SrAl2O4 (space group P6322) by ML-r²SCAN => bulk modulus 99 GPa